Predictions of a model fitted to DFT for materials that may not exist (not simulated directly)

| crystal | symmetry | case | method | remark | result |
|---|---|---|---|---|---|
| Nb2MoPd | P4/mmm, No. 123 | - | ML-DFT-r2SCAN | - | estimated band-gap energy 0.00 eV |
| Sr3(SeO3)2Cl2 | C2, No. 5 | (010) face, from the bulk band edges | ML-DFT-HSE06 | - | ionisation energy 7.31 eV |
| Cu2CdGeTe4 | I-42m | In on Cd's site | ML-r²SCAN+rVV10 with HSE06 band edges | further charges may be stable | (+/0) donor level above the valence band 0.68 eV |
| interface of InAlP (In fraction 0.125) with In0.4375Al0.5Ga0.0625P (substrate: GaAs(110)) | - | - | ML-HSE06+SOC | this method failed a lab check | barrier height for holes going from In0.125Al0.875P to In0.4375Al0.5Ga0.0625P -0.10 eV |
| Ca4GeN4 | P21/c, No. 14 | H interstitial (H_i) | an ML model of the study of a defect (r²SCAN, against HSE06's band edges) | further charges may be stable | E_form (mid-gap Fermi level, growth conditions favoring the defect) 0.18 eV |
| Rb2Cu3Se3 | C2/m | (20-1) surface | ML-r²SCAN+rVV10 | - | work function Φ 3.63 eV |
| Nb3Pt contact to gallium nitride (000-1) | - | - | ML-r²SCAN with HSE06 band edges | this method failed a lab check | electron injection barrier 0.92 eV |
| Pmc21 AlInN2(010) [wurtzite (10-10)] on Pnma ThS2(100) | - | - | ML-r²SCAN+rVV10 | this method failed a lab check | work per unit area to separate the interface into two free surfaces 1.13 J/m² |
| Ba4La6Fe3C18 | P41212, No. 92 | (001) face | ML-DFT-r2SCAN | - | ionisation energy 1.94 eV |
| Fm-3m Au(111) on P63mc AlN(0001)B, fit 2 | - | - | ML-r²SCAN+rVV10 with HSE06 band edges | this method failed a lab check | electron injection barrier 3.50 eV |
| tin(101)/α-In2Se3 monolayer (tetrahedral indium down) junction | - | - | ML-r²SCAN+rVV10 | - | work of adhesion W_adh for rigid separation 0.28 J/m² |
| NpPa2Ni12B6O36 | R-3, No. 148 | - | ML-DFT-HSE06 | - | estimated band-gap energy 0.48 eV |
| amorphous Ga44Zn31In21Sn4 oxide | - | - | ML-r²SCAN+rVV10 | a learned potential made the glass | Young's modulus 106 GPa |
| InCrO3 | P63/mmc | (10-10) surface | ML-DFT-r2SCAN | - | ionisation energy 4.81 eV |
| film of tetragonal strontium orthotitanate (001) on tetragonal InGaP2(112) [zincblende (110)] | - | - | ML-r²SCAN+rVV10 | this method failed a lab check | work per unit area to separate the interface into two free surfaces 0.74 J/m² |
| copper(111)/zirconium trisulfide monolayer junction | - | - | ML-r²SCAN+rVV10 with HSE06 band edges | this method failed a lab check | electron injection barrier 0.15 eV |